In place of calculations or measurements, all entries below give a machine-learned model's estimate of what the named method would yield. Some random noise has been added.

We consider P substituting for Sn immediately neighbouring P at a site normally held by O in SnO2 (remark: all defects neutral), for which the surrogate HSE06 defect-pair binding energy is 3.4 eV.
According to surrogate HSE06, the binding energy for the first-neighbour pair formed by one Ti atom in place of a host Ge atom and a single N atom replacing Ge in germanium (remark: all defects neutral) equals about 2.3 eV.
This section concerns the first-neighbour pair formed by Mn at a site normally held by Ge and the Li_Ge substitutional defect in Ge (Fd-3m), whose neutral binding energy (referenced to the two isolated neutral defects, positive if pairing is favoured) in surrogate HSE06 is 0.78 eV.
The surrogate HSE06 functional places the overall cluster binding energy (all species neutral, positive when more stable than the fully separated parts) for the dopant-decorated vacancy AlSeV in Si (Fd-3m) at 4.52 eV.
For Pb(111) on MoSi2(001) (molybdenum disilicide structure) with 13.7 atoms/nm² of F trapped beneath the film (remark: this method has passed no lab check, and failed one on pairs that react), the relaxed separation energy per unit area at the surrogate r2SCAN+rVV10 level of theory is 0.7 J/m2.
Property: dopant segregation energy; system: the Lu5Si3/Ge(001) heterointerface hosting the Zn_Ge substitutional defect (remark: an idealized interface); surrogate r2SCAN value: about -1.5 eV.
At the surrogate HSE06 level, the pairing energy (isolated neutral defects minus neutral pair, positive if bound) for the Ru_i defect paired with the N_O substitutional defect at nearest-neighbour distance in wurtzite BeO is 6.74 eV.
The predicted work of separation after relaxation for an interface holding 9.9 atoms/nm² of O between W(110) and Ti5Si3(10-10) (Mn5Si3 structure) (remark: this method has passed no lab check, and failed one on pairs that react), using surrogate r2SCAN+rVV10, is 1.95 J/m2.
Checked the surrogate r2SCAN relaxed interfacial work of separation for the interface between Ba(110) and ThO2(111) (fluorite structure) containing B impurities at 5.8e14 cm⁻² (remark: not checked against measurements) and got 0.4 J/m2.
Based on surrogate HSE06, the binding energy (neutral pair relative to its separate neutral parts, positive if bound) for the nearest-neighbour pair of a single Ta interstitial and substitutional Bi on the O site in ZnO (P63mc) is estimated at 1.49 eV.
Next is the Au(001)/delafossite-type PtCoO2(01-12) stack with 8.1e14 P atoms per square centimetre between the layers (remark: not checked against measurements), where surrogate r2SCAN puts the impurity-modified work of separation at 1.0 J/m².
Next is one Zr atom in an interstitial position placed at the amorphous HfSiO4-on-Si(001) interface (remark: an idealized interface; a learned potential made the glass), where surrogate r2SCAN puts the solute segregation energy (energy with the dopant at its preferred interface site less that with it in the semiconductor) at 0.33 eV.
